crystal	space group	system	method	remark	result
La$_{0.5}$Bi$_{0.5}$ScO$_{3}$/La$_{0.5}$Y$_{0.5}$Al$_{0.25}$Lu$_{0.75}$O$_{3}$ interface (substrate: K$_{0.5}$Ag$_{0.5}$NbO$_{3}$(001))	-	-	an ML model of a dielectric-dependent hybrid with spin–orbit coupling	this method failed a lab check	valence band lineup (La$_{0.5}$Bi$_{0.5}$ScO$_{3}$ measured from La$_{0.5}$Y$_{0.5}$Al$_{0.25}$Lu$_{0.75}$O$_{3}$) 0.4 eV
NiAl(110) on top of ilmenite-type ZnTiO$_{3}$(10$\bar{1}$4)	-	-	ML-r2SCAN+rVV10	this method failed a lab check	separation work 1.2 J m⁻²
KLiPtCuSn$_{2}$	P2$_{1}$/c	-	ML-r²SCAN	-	estimated band-gap energy 0.0 eV
Ba2ZrAg3In4	P-4m2	-	ML-r²SCAN	-	estimated band-gap energy 0.0 eV
Cs3MgMn2F9	P-3m1	-	ML-HSE	-	estimated band-gap energy 6.1 eV
Ag$_{3}$SbSe$_{2}$S$_{2}$	C2	W substitutional on Sb, under the most favorable growth conditions for the defect	ML-r2SCAN+rVV10 with HSE06 band edges	further charges may be stable	E$_{form}$ (E$_{F}$ at midgap) 1.1 eV
P-3m1 SnSe2(0001) on Pnma Nd2TiO5(001)	-	-	ML-r2SCAN+rVV10 with HSE06 band edges	4f levels left out	valence band lineup (SnSe$_{2}$ measured from Nd$_{2}$TiO$_{5}$) 0.0 eV
Sr$_{4}$PdTi$_{3}$O$_{12}$	P4/mnc	-	ML-HSE	-	estimated band-gap energy 2.3 eV